Machine-learning estimates, not calculations

{"compound": "Zn (0001) (P6_3/mmc)/Cu3Au (110) (Pm-3m)", "method": "ML-r2SCAN+rVV10", "ideal work of separation [J/m^2]": 2.48}
{"compound": "ScAlCO (10-11) (R-3m)/MgGeO3 (110) (C2/c)", "method": "ML-r2SCAN+rVV10", "ideal work of separation [J/m^2]": 1.37}
{"compound": "Ti (0001) (P6_3/mmc)/InN (10-10) (P6_3mc)", "method": "ML-r2SCAN+rVV10", "remark": "this method failed a lab check: work of separation", "ideal work of separation [J/m^2]": 4.11}
{"compound": "TiH2 (101) (I4/mmm)/GaF3 (01-12) (R-3c)", "method": "ML-r2SCAN+rVV10", "remark": "this method failed a lab check: work of separation", "ideal work of separation [J/m^2]": 0.86}
{"compound": "KErTe2 (10-14) (R-3m)/Si (110) (Fd-3m)", "method": "ML-r2SCAN+rVV10", "ideal work of separation [J/m^2]": 0.81}
{"compound": "NdS (100) (Fm-3m)/CoSi2 (110) (Fm-3m)", "method": "ML-r2SCAN+rVV10", "ideal work of separation [J/m^2]": 1.91}
{"compound": "P63/mmc NiAs(10-10) on P63/mmc Li3P(0001)", "method": "ML-r2SCAN+rVV10", "remark": "this method failed a lab check: work of separation", "ideal work of separation [J/m^2]": 1.02}
{"compound": "WP2 (021) (Cmc2_1)/CoB (001) (Pnma)", "method": "ML-r2SCAN+rVV10", "ideal work of separation [J/m^2]": 3.21}
{"compound": "YCuO2 (11-20) (P6_3/mmc)/Ba2CaWO6 (001) (I4/m)", "method": "ML-r2SCAN+rVV10", "ideal work of separation [J/m^2]": 1.61}
{"compound": "SrCN2 (01-12) (R-3m)/BaHfN2 (001) (P4/nmm)", "method": "ML-r2SCAN+rVV10", "ideal work of separation [J/m^2]": 0.81}
{"compound": "LiPd (10-10) (P-6m2)/FeCo (110) (Pm-3m)", "method": "ML-r2SCAN+rVV10", "ideal work of separation [J/m^2]": 3.76}
{"compound": "BaGeO3 (001) (P2_12_12_1)/Cs2O (0001) (R-3m)", "method": "ML-r2SCAN+rVV10", "ideal work of separation [J/m^2]": 0.28}
{"compound": "Cu(001) on SrF2(110) (fluorite structure)", "method": "ML-r2SCAN+rVV10", "remark": "this method failed a lab check: a work of adhesion's change between two substrates", "ideal work of separation [J/m^2]": 0.44}
{"compound": "Bi2Se3 (0001) (R-3m)/Sr2PdO3 (001) (Immm)", "method": "ML-r2SCAN+rVV10", "ideal work of separation [J/m^2]": 0.48}
{"compound": "Pm-3n Nb3Ge(110) on P3121 GeO2(10-11)", "method": "ML-r2SCAN+rVV10", "remark": "this method failed a lab check: work of separation", "ideal work of separation [J/m^2]": 3.23}
{"compound": "Ta2AlC (0001) (P6_3/mmc)/Ti (0001) (P6_3/mmc)", "method": "ML-r2SCAN+rVV10", "ideal work of separation [J/m^2]": 5.19}
{"compound": "BaNbO3 (100) (Pm-3m)/TiW (100) (Fd-3m) [bcc (100)]", "method": "ML-r2SCAN+rVV10", "ideal work of separation [J/m^2]": 2.88}
{"compound": "Pd (110) (Fm-3m)/AlInN2 (100) (Pmc2_1) [wurtzite (11-20)]", "method": "ML-r2SCAN+rVV10", "remark": "this method failed a lab check: work of separation", "ideal work of separation [J/m^2]": 2.51}
{"compound": "Mg4Ta2O9 (0001) (P-3c1)/AlSb (111)A (F-43m)", "method": "ML-r2SCAN+rVV10", "ideal work of separation [J/m^2]": 0.93}
{"compound": "Os (0001) deposited on S-terminated 211 MAX-type Ti2SC (0001)", "method": "ML-r2SCAN+rVV10", "remark": "this method has passed no lab check, and failed one on pairs that react", "ideal work of separation [J/m^2]": 2.47}
{"compound": "Ta2C (10-10) (P-3m1)/Nb3Pt (100) (Pm-3n)", "method": "ML-r2SCAN+rVV10", "ideal work of separation [J/m^2]": 6.13}
{"compound": "Gd2BiO2 (001) (I4/mmm)/BN (100) (F-43m)", "method": "ML-r2SCAN+rVV10", "remark": "this method failed a lab check: work of separation", "ideal work of separation [J/m^2]": 3.14}
{"compound": "Fd-3m C(100) on R-3 BaSnF6(01-12)", "method": "ML-r2SCAN+rVV10", "ideal work of separation [J/m^2]": 0.36}
{"compound": "CaTi2O4 (010) (Cmcm)/Pd7Se4 (100) (P2_12_12)", "method": "ML-r2SCAN+rVV10", "ideal work of separation [J/m^2]": 2.33}
{"compound": "YSe (100) (Fm-3m)/BaNb4O6 (100) (P4/mmm)", "method": "ML-r2SCAN+rVV10", "ideal work of separation [J/m^2]": 2.03}
{"compound": "Bi (0001) (R-3m)/TiRe (111) (Pm-3m)", "method": "ML-r2SCAN+rVV10", "ideal work of separation [J/m^2]": 2.41}
{"compound": "Ti (10-10) (P6_3/mmc)/Bi2MoO6 (120) (Pca2_1)", "method": "ML-r2SCAN+rVV10", "remark": "this method failed a lab check: work of separation", "ideal work of separation [J/m^2]": 4.14}
{"compound": "ZrNi3 (0001) (P6_3/mmc)/C (111) (Fd-3m)", "method": "ML-r2SCAN+rVV10", "remark": "this method failed a lab check: work of separation", "ideal work of separation [J/m^2]": 4.99}
{"compound": "P4/mbm Ta3B2(100) on I-42d AgGaS2(110)", "method": "ML-r2SCAN+rVV10", "remark": "this method failed a lab check: work of separation", "ideal work of separation [J/m^2]": 2.73}
{"compound": "P63/mmc Ta2GaC(0001) on I-42d CuBSe2(101)", "method": "ML-r2SCAN+rVV10", "remark": "this method failed a lab check: work of separation", "ideal work of separation [J/m^2]": 2.82}
{"compound": "Co2Al9 (001) (P2_1/c)/Ni (111) (Fm-3m)", "method": "ML-r2SCAN+rVV10", "ideal work of separation [J/m^2]": 4.15}
{"compound": "ZrSi2 (010) (Cmcm)/WSi2 (001) (I4/mmm)", "method": "ML-r2SCAN+rVV10", "ideal work of separation [J/m^2]": 3.58}